ML-r²SCAN predicts that Hf3Si2 on AlN(0001) has an interface energy per unit area of 2.16 J m⁻². ML-r²SCAN gives Ba3Au (Pnma) an ω_p of 1.44 eV. ML-r2SCAN+rVV10 predicts that Hg2Y4Rb2S9 (Cmcm, no. 63) has an effective hole mass of 1.22 mₑ. ML-r2SCAN+rVV10 with HSE06 band edges gives P21/m V2O5(001) on Pm-3m SrTiO3(110) a ΔE_v (V2O5 relative to SrTiO3) of -2.01 eV. an ML model of the study of a defect (r2SCAN, against HSE06's band edges) predicts that F on O's site in MgZnO2 (P3m1) (remark: further charges may be stable) has a mid-gap defect formation energy in the most favourable chemical-potential limit of -0.28 eV. ML-r2SCAN+rVV10 predicts that Ag5Ce5Te4S4 (I4/mmm, no. 139) has an ω_p of 1.20 eV. ML-BEEF-vdW predicts that In2Ir2Sr (P2/c, no. 13) has a formation energy per atom of -0.31 eV/atom. ML-r²SCAN gives the AlSb (001)/ZrNi3 interface an interface energy per unit area of 0.74 J m⁻². ML-r²SCAN predicts that a neutral vacancy on the Rb sublattice in Ag3RbSb2 (C2/m, no. 12) (under rubidium-rich conditions) has a formation energy E_f of 2.15 eV. ML-PBEsol predicts that Nb4ScTmN4 (P-1, no. 2) has a G of 124 GPa. ML-r²SCAN gives Ca2SrI6(10-11) surface (P-31m, no. 162) an IP of 6.70 eV. ML-r2SCAN with hybrid band edges predicts that Sr0.5P0.5O1.07N0.46 in contact with 4H-SiC (remark: a learned potential made the glass; this method failed a lab check) has a ΔE_c (Sr0.5P0.5O1.07N0.46 relative to 4H-SiC) of 1.81 eV. ML-r2SCAN with HSE06 band edges predicts that a Zr atom occupying a Sc lattice site in YScO3 (yttrium orthoscandate) (P63cm, no. 185) (remark: further charges may be stable) has a donor level (+/0) above E_v of 4.12 eV. ML-r2SCAN+rVV10 with HSE06 band edges predicts that BeO (10−10) covered by Bi (0001) has an electron Schottky barrier of 5.29 eV. ML-HSE06 gives Ga on In's site in BaIn2O4 (P21/c) (remark: further charges may be stable) a donor level (+/0) above E_v of 0.42 eV. ML-r2SCAN+rVV10 with HSE06 band edges predicts that Sb(0001) on MgF2(101) (rutile structure) has an electron Schottky barrier of 3.37 eV. ML-r²SCAN predicts that a neutral vacancy on the N sublattice in ScMg3N3 (P63/mcm, no. 193) (under nitrogen-rich conditions) has a formation energy E_f of 3.54 eV. ML-r2SCAN+U+rVV10 predicts that CoGa2O4(001) surface (P42/nmc, no. 137) has a γ_surf of 1.53 J m⁻². ML-r²SCAN gives Tc2TiMn3O9 (Cc, no. 9) (remark: without LO-TO splitting) a highest optical phonon frequency at Γ of 739 cm^-1. ML-r2SCAN on a learned potential's paths gives B_{i} diffusion in O2B3 (Cmcm, no. 63) (path: the easiest) a barrier height for migration of 1.06 eV. ML-r2SCAN+rVV10 gives CsGaC9SnTe(20-1) surface (Cm, no. 8) a γ_surf of 0.30 J m⁻². an ML model of a learned potential predicts that amorphous As0.41Sb0.12Se0.47 has a ρ_mass of 4.54 g/cc. ML-r2SCAN+rVV10 with HSE06 band edges gives cubic MgAl2O4 (100) on top of 4H-CdBr2 (0001) [4H polytype] a ΔE_v (MgAl2O4 relative to CdBr2) of -0.65 eV. ML-r²SCAN predicts that HfO2 with a Ru3W overlayer, with 2 O/nm² at the interface (remark: a learned potential made the glass; this method failed a lab check) has a Φ_m,eff of 4.44 eV. ML-r²SCAN gives Hf2Au on 3C-SiC(110) an interface energy per unit area of 1.47 J m⁻². ML-r²SCAN gives Pd2Gd3Si3O11N (F222, no. 22) an estimated band gap of 1.44 eV. ML-r²SCAN gives Sc5Co4Al (P4/mmm) a G of 63 GPa. ML-HSE06 with spin–orbit coupling gives a Zn0.6875Cd0.3125Se/Ge heterostructure, (110) orientation, at the in-plane lattice constant of ZnS0.5Te0.5 (remark: this method failed a lab check) a ΔE_v (Zn0.6875Cd0.3125Se relative to Ge) of -1.46 eV. ML-r2SCAN with HSE06's shift gives amorphous Si0.5Lu0.2B0.2La0.1O1.75 (remark: a learned potential made the glass; this method failed a lab check) an estimated Tauc-plot optical bandgap of 6.53 eV. ML-r2SCAN on a learned potential's paths gives Pb vacancy hopping in Li2PbO3 (lithium metaplumbate) (C2/c, no. 15) (ion charge: 3, path: the easiest) a barrier height for migration of 1.34 eV. ML-HSE06 predicts that ZnAl2SnAs4 (I-4) has an estimated band gap of 1.59 eV. ML-r²SCAN gives Mn3SrS4 (Pma2, no. 28) an estimated band gap of 1.95 eV.